GaAl2P3(010) slab (Cc) by ML-r2SCAN+rVV10 → ionization potential (IP) 5.85 eV
La2TeO5(001) slab (I4mm) by ML-r2SCAN+rVV10 → ionization potential (IP) 5.46 eV
Dy6Te3Se4S2 (Cmcm), (100) surface by ML-r2SCAN+rVV10 (remark: 4f levels left out) → ionization potential (IP) 5.42 eV
GaAlS3(001) slab (Pnma) by ML-r2SCAN+rVV10 → ionization potential (IP) 6.76 eV
PbPTeSeBr (P321), (0001) surface by ML-r2SCAN+rVV10 → ionization potential (IP) 5.81 eV
MnGeTeO6(120) slab (Pna21) by ML-r2SCAN+U → ionization potential (IP) 6.19 eV
NaHf2N3(001) slab (Cmcm) by ML-r²SCAN → ionization potential (IP) 4.29 eV
CTe2O8(100) slab (P-1) by ML-r²SCAN → ionization potential (IP) 8.29 eV
SiZrAl2C2N2(01-12) slab (R-3m) by ML-r²SCAN → ionization potential (IP) 4.37 eV
ScGaS3(001) slab (P21/m) by ML-r²SCAN → ionization potential (IP) 6.85 eV
Ba5Sn2Ge6As10(011) slab (P1) by ML-r²SCAN → ionization potential (IP) 3.93 eV
C32H34B2N4O4(1-10) slab (P-1) by ML-r²SCAN → ionization potential (IP) 5.18 eV